Estimates, from a fitted model

# ML-estimated c lattice parameter [ångströms]; ML-estimated enthalpy of formation [eV/atom]; ML-estimated H_V [gigapascals]
ScTeGa3.96Al0.04 (space group #194): 13.23 -0.50 3.03
SmCr0.906Ge1.98O1.02 (space group P63/mmc): 13.16 -1.34 5.8
Zr1.72Nb0.28AlC (space group #194): 17.08 -0.78 6.2
Rb0.98Fe0.4Co0.6O2 (space group #166): 14.18 -1.60 3.89
Y2HoIO4 (space group P4/mmm): 11.51 -3.58 4.98
Y0.52Er0.48PO4 (space group I41/amd): 6.47 -3.40 7.8
MoPr3O6Cl3 (space group #176): 5.54 -3.04 4.14
TaNbC0.92 (space group #164): 7.48 -0.64 8.6
RhZrGe (space group #189): 4.116 -0.99 7.3
PdNa2Br4 (space group #130): 4.957 -1.27 0.75
Mg3Sr2P7Pd9 (space group #174): 4.689 -0.79 4.87
SrSnGe3O9 (space group #188): 8.75 -2.18 6.0
Ag2.04Rb0.96Sb2Au3 (space group #166): 16.49 -0.15 1.54
GdCsO2 (space group #166): 17.82 -2.91 3.58
HfNa2B2O6 (space group #166): 18.79 -2.89 6.1
Bi5ZnCe3 (space group #193): 5.84 -0.80 2.08
Ru2Rb3O6 (space group #148): 14.03 -1.47 3.60
TbKTe2 (space group #166): 25.20 -1.59 1.27
GeHfY (space group #129): 8.00 -0.79 4.41
NbHfGe (space group #129): 10.29 -0.69 7.2
YCo4Si8 (space group I4/mmm): 11.06 -0.50 13.2
LiRhI4.5F1.5 (space group #148): 15.60 -0.94 1.48
ErZnS0.5PO0.5 (space group #166): 31.95 -1.79 5.8
MnEuAs2 (space group #139): 13.72 -0.88 2.92
ScPr2H6NO6 (space group P63mc): 6.80 -2.13 3.46
Sr1.01AgSb0.95As0.05 (space group P63/mmc): 9.41 -0.76 2.23
CrAl (space group #166): 11.40 -0.16 5.5
BaNi1.67Co0.33As2 (space group #139): 13.06 -0.70 4.27
Ir3Ge2O2 (space group #166): 11.23 -0.73 10.4
Dy8Sb2S15 (space group #110): 11.14 -1.88 3.08
BaI0.9Cl0.1F (space group #129): 8.68 -3.25 1.17
WFe1.6V0.4 (space group #194): 7.78 -0.05 14.8